Q: What does ML-DFT-r2SCAN give for Sb12AlSn3 (P4/mmm)?
A: The formation energy is 0.07 eV/atom.

Q: What does ML-r²SCAN with HSE06 band edges give for the point defect Cl_{O} in BiO2 (I4/mmm) (remark: further charges may be stable)?
A: The transition level above valence band (0/-1) is 1.25 eV.

Task: estimate the ML-DFT-r2SCAN result for the (0001) surface plane of CePa2O7 (R-3m) (from the bulk band edges).
Answer: ionization energy 6.88 eV

Q: What does ML-r²SCAN+U give for Na4MgF6 (R-3c)?
A: The hole mass is 16.0 m_e.

Q: What does ML-DFT-HSE06 give for BaSr2AlO4F (I4/mcm)?
A: The electronic permittivity is 3.20.

Q: What does ML-DFT-r2SCAN give for LiAgAl2S4 (I-4)?
A: The predicted band gap is 3.30 eV.

Task: estimate the ML-DFT-r2SCAN result for Bi/ZnTe(110).
Answer: interface energy 0.52 J/m²

Task: estimate the ML-r²SCAN with HSE06's shift result for ZrO2-La2O3 glass (molar ratio 83.7:16.3) (remark: a learned potential made the glass; this method failed a lab check).
Answer: predicted Tauc gap 5.18 eV